Estimates, from a fitted model

Columns: ML-estimated energy gap [electron volts]; ML-estimated melting point [kelvin]; ML-estimated average volume per atom [Å³]
C7F7Cl5Se [P-1] = 3.68, 304, 17.17
Al0.95Ga0.05BiTeO6 = 3.70, 1474, 12.30
BaAg2SnTe4 = 0.88, 1045, 32.8
La3AsSe5Br2 = 2.04, 1325, 28.0
K3Ga3Si7Se20 = 2.79, 990, 26.5
V0.9P0.1Zn2BiO6 = 2.54, 1165, 12.99
YCrS3 = 1.04, 1661, 18.64
LuSbPb2O6 = 2.77, 1727, 14.09
Sr0.15Ca0.85FeO2 = 2.17, 1761, 12.98
Mn6H3O4N2Cl = 2.89, 1284, 11.86
Er3NdS6 = 2.31, 1897, 22.7
Ga2Se1.3Te1.7 = 1.54, 1138, 29.0
LiTmSe1.99S0.01O8 = 4.90, 1073, 12.33
NiO0.89F0.11 = 3.79, 2003, 9.53
SrCaSeF = 2.71, 1641, 22.7
Ca4CoAsO8 = 2.58, 1682, 12.63
K4As2N3O9F7 = 3.90, 522, 15.07
Mn2C9O9 = 3.97, 766, 15.13
Ba4W0.3Mo0.7N4Cl2 = 2.47, 1394, 23.7
Ag2NiSnTe4 = 0.34, 843, 28.2
Rb2Zn3Cd3HgS8 = 2.55, 1243, 24.6
Mg2As0.14P1.86O7 = 7.82, 1493, 10.91
ZnAl0.8In0.2PSe = 2.55, 1634, 22.0
Ag3Ga3SiS8 = 2.91, 1165, 21.0
CrO5Sr2 = 1.80, 1456, 15.36
LiNbGa0.0068Al0.0008O3 = 3.90, 1521, 10.58
MgSi0.92Cl0.08O3 = 7.97, 1787, 10.34
AsS2.9O0.1 = 2.39, 473, 24.9
NiSi2(SN)2 [C2/m] = 2.07, 1480, 14.52
Ag0.4Tl0.6AsSe2 = 1.40, 672, 26.1
H4BrC2S2N3 = 3.47, 407, 13.88
Al0.1In0.9Sb = 0.40, 827, 33.6